ML-DFT-r2SCAN gives CaZr4Se8 [R-3m] a bulk resistivity at room temperature of 77 μΩ cm.
ML-DFT-r2SCAN predicts that Fe in W at 700 K has a ΔG_seg (bulk → GB) of -0.90 eV.
ML-RPBE gives the (11-20) surface of BaPt2Al [P63/mmc] an adsorption energy of CO calculated with the RPBE functional of -1.39 eV.
ML-DFT-r2SCAN predicts that aluminum silicon oxide glass (Si/(Al+Si) = 0.41) (remark: a learned potential made the glass) has a static relative permittivity of 6.28.
ML-DFT-r2SCAN predicts that a (105)-oriented Hf3Zr12GeO16 surface [I4/mmm] has a surface energy per unit area of 1.58 J m-2.
ML-r2SCAN+rVV10 predicts that zirconium dissolved at low concentration in elemental phosphorus [Cmce] has a dissolution energy from the elemental solute of -1.00 eV.
ML-DFT-r2SCAN predicts that YbZnF5 [P-1] has a predicted bandgap of 0.93 eV.
ML-DFT-HSE06 predicts that scandium thiophosphate [P21/c] has a predicted bandgap of 2.88 eV.
an ML model of the study of a defect (r2SCAN, against HSE06's band edges) predicts that a Ca dopant on a Ru site in Ru2SeS3 [P21] (remark: further charges may be stable) has a defect formation energy at mid-gap under the most favorable growth conditions of 3.06 eV.
ML-r2SCAN+rVV10 predicts that Mg2BeTeSe2 [C2/m] (remark: without LO-TO splitting) has an ω_max(Γ) of 490 1/cm.
ML-DFT-r2SCAN gives DyTmMg3Zn3 [Pnma] a bulk resistivity at room temperature of 25.3 μΩ cm.
ML-r2SCAN+rVV10 gives Li(110) bonded to NaTaO3(010) (remark: this method failed a lab check) a work of separation (WoS) of 0.93 J m-2.
ML-DFT-r2SCAN gives Al7BN8 [P-1] an average linear thermal expansion coefficient at room temperature of 3.7 ppm/K.
ML-r2SCAN+rVV10 predicts that lanthanum monogermanide [Cmcm] has a predicted bandgap of 0.00 eV.
ML-r2SCAN+rVV10 gives Se-Te-Sr glass (28 at.% Te and 17 at.% Sr, balance Se) (remark: a learned potential made the glass) a Young's modulus (Y) of 21.3 GPa.
ML-r2SCAN+rVV10 predicts that AgGaSSe [I212121] has an electron effective mass of 0.152 m0.